Estimates for ideal, clean interfaces

Task: estimate the estimated r2SCAN+rVV10 result for cubic LaSb(100) on a tetragonal V₈N(100) substrate.
Answer: work of separation (WoS) 2.44 J/m^2

Task: estimate the estimated r2SCAN+rVV10 result for cubic YZn(110) on a tetragonal W₅Si₃(110) substrate.
Answer: work of separation (WoS) 3.37 J/m^2